Machine-learning estimates for real and hypothetical materials.

Task: estimate the ML-DFT-PBEsol result for a (010) slab of orthorhombic Ca2Mg6Zn [P212121].
Answer: surface energy 0.7 J/m²